Surrogate-model predictions

We ran ML-HSE06 on the Br-C pair (Br_O–C_O) in o-HfO2 [Pca2_1] and found that its pairing energy for (Br_O–C_O)⁵⁺ formed from Br_O⁺ + C_O⁴⁺ (positive if bound) is -0.1 eV.
We ran ML-HSE06 on a pair made of B at the Si position and a vanadium interstitial defect in 4H-SiC and found that its pairing energy for (B_Si–vanadium_i)⁰ formed from B_Si⁻ + vanadium_i⁺ (positive if bound) is 1.81 eV.
We ran surrogate HSE06 on Ge on Al's site next to Hf on Al's site in θ-Al2O3 [C2/m] and found that its pairing energy for (Ge_Al–Hf_Al)⁻ formed from Ge_Al⁻ + Hf_Al⁰ (positive if bound) is 0.91 eV.